Surrogate-model predictions

Q: What does surrogate r2SCAN+rVV10 give for Fm-3m PbS(110) on Pmc21 AlInN2(100) [wurtzite (11-20)]?
A: The work of separation is 0.9 J/m^2.

Task: estimate the surrogate r2SCAN+rVV10 result for the La(001)/TiO2-terminated BaTiO3(001) interface (remark: this method failed a lab check: a work of adhesion's change between two substrates).
Answer: work of separation 2.5 J/m^2

Q: What does surrogate r2SCAN+rVV10 give for the La(111)/LaGaO3(010) interface (remark: this method failed a lab check: a work of adhesion's change between two substrates)?
A: The work of separation is 3.4 J/m^2.

Q: What does surrogate r2SCAN+rVV10 give for the Ce(111)/β-gallia-type Ga2O3(010) interface (remark: this method failed a lab check: a work of adhesion's change between two substrates)?
A: The work of separation is 3.2 J/m^2.

Q: What does surrogate r2SCAN+rVV10 give for Fm-3m Na2Se(111) on P63/mmc MnTe(0001)?
A: The work of separation is 0.3 J/m^2.

Q: What does surrogate r2SCAN+rVV10 give for B2 ErMg(100) on top of hexagonal Ru(10-10)?
A: The work of separation is 4.1 J/m^2.

Task: estimate the surrogate r2SCAN+rVV10 result for hexagonal La(0001) on top of trigonal Ta2C(10-10).
Answer: work of separation 4 J/m^2

Task: estimate the surrogate r2SCAN+rVV10 result for Al(001) on Ti-ended Ti5Si3(0001) (Mn5Si3 structure) (remark: this method has passed no lab check, and failed one on pairs that react).
Answer: work of separation 3 J/m^2

Task: estimate the surrogate r2SCAN+rVV10 result for tetragonal Ta2Ni(110) on top of tetragonal AgAlS2(110) (remark: this method failed a lab check: work of separation).
Answer: work of separation 2.9 J/m^2

Task: estimate the surrogate r2SCAN+rVV10 result for fcc Cu(111) on top of rhombohedral RbNdO2(0001) (remark: this method failed a lab check: work of separation).
Answer: work of separation 0.5 J/m^2

Task: estimate the surrogate r2SCAN+rVV10 result for orthorhombic Ag3PS4(100) on top of scheelite-type ZrGeO4(112).
Answer: work of separation 0.8 J/m^2

Q: What does surrogate r2SCAN+rVV10 give for B2 ErMg(100) on top of tetragonal Mn3Ga(001)?
A: The work of separation is 2.8 J/m^2.

Q: What does surrogate r2SCAN+rVV10 give for hexagonal WN(0001) on top of half-Heusler TmNiSb(110) (remark: this method failed a lab check: work of separation)?
A: The work of separation is 3.7 J/m^2.

Q: What does surrogate r2SCAN+rVV10 give for Fm-3m PbTe(110) on F-43m HoNiSb(110)?
A: The work of separation is 1.6 J/m^2.

Q: What does surrogate r2SCAN+rVV10 give for Cmcm Y3Ge4(001) on R-3m GaGeTe(0001) (remark: this method failed a lab check: work of separation)?
A: The work of separation is 0.6 J/m^2.

Task: estimate the surrogate r2SCAN+rVV10 result for Cmcm NiB(110) on Fddd TiGe2(010).
Answer: work of separation 2.6 J/m^2

Task: estimate the surrogate r2SCAN+rVV10 result for tetragonal Ta2B(001) on top of Pu2C3-type Y2C3(100).
Answer: work of separation 3.4 J/m^2

Task: estimate the surrogate r2SCAN+rVV10 result for NaCl-type ThGe(100) on top of tetragonal Cu2CdSiTe4(110) (remark: this method failed a lab check: work of separation).
Answer: work of separation 1.2 J/m^2

Q: What does surrogate r2SCAN+rVV10 give for hexagonal WC(11-20) on top of tetragonal MoO2(101)?
A: The work of separation is 4 J/m^2.

Q: What does surrogate r2SCAN+rVV10 give for C15 HfMo2(110) on top of body-centered tetragonal In(101)?
A: The work of separation is 3.1 J/m^2.

Q: What does surrogate r2SCAN+rVV10 give for Fm-3m YSb(100) on Fd-3m NdMg2(111)?
A: The work of separation is 1.4 J/m^2.

Task: estimate the surrogate r2SCAN+rVV10 result for trigonal TiTe2(0001) on top of tetragonal YPO4(110) (remark: this method failed a lab check: work of separation).
Answer: work of separation 0.2 J/m^2

Task: estimate the surrogate r2SCAN+rVV10 result for cubic TiN(100) on top of bcc Li(110).
Answer: work of separation 1.5 J/m^2

Task: estimate the surrogate r2SCAN+rVV10 result for Pbcn W2C(111) on P-3m1 Hf2N2S(01-11) (remark: this method failed a lab check: work of separation).
Answer: work of separation 2.2 J/m^2

Q: What does surrogate r2SCAN+rVV10 give for tetragonal TiH2(101) on top of orthorhombic NiSi(011)?
A: The work of separation is 2.4 J/m^2.

Task: estimate the surrogate r2SCAN+rVV10 result for the Pb(111)/Ta2O5(110) interface (remark: this method failed a lab check: a work of adhesion's change between two substrates).
Answer: work of separation 0.6 J/m^2

Task: estimate the surrogate r2SCAN+rVV10 result for Pa-3 PdSb2(111) on P63/mmc AlTi4N3(0001).
Answer: work of separation 3.5 J/m^2

Q: What does surrogate r2SCAN+rVV10 give for β′-NbRu(101) on top of zircon-type HfSiO4(110) (remark: this method failed a lab check: work of separation)?
A: The work of separation is 1.9 J/m^2.

Q: What does surrogate r2SCAN+rVV10 give for B2 HoMg(110) on top of hexagonal Ni3N(11-21)?
A: The work of separation is 3.7 J/m^2.

Task: estimate the surrogate r2SCAN+rVV10 result for tetragonal TaAs(001) on top of orthorhombic Ti6Ge5(110).
Answer: work of separation 3.6 J/m^2

Task: estimate the surrogate r2SCAN+rVV10 result for P63/mmc Ti3Al(0001) on Pm-3m ZrIr3(111).
Answer: work of separation 5.7 J/m^2

Task: estimate the surrogate r2SCAN+rVV10 result for orthorhombic TiSi(210) on top of bcc Li(100).
Answer: work of separation 1.6 J/m^2